Rough figures, taken from calculations and perturbed at random

| formula | symmetry | case | method | remark | result |
|---|---|---|---|---|---|
| HfO2 | Pca21 | F on O's site next to N on O's site | approximate HSE06 | - | transition level (+4/+2) above Ev 1.23 eV |
| theta-Al2O3 | - | vacancy-nitrogen pair (VAl–NO) | approximate HSE06 | N_O–v_Al(-4) may not be converged; N_O–v_Al can rearrange into a lower defect; v_Al(-3) may not be converged | E_bind (EF at the CBM, positive means attraction) -1.2 eV |
| 4H-SiC | - | vacancy-magnesium pair (VC–MgSi) | approximate HSE06 | - | E_bind ((Mg_{Si}–V_{C})′′ formed from Mg_{Si}′′ + V_{C}×, positive means attraction) 1.69 eV |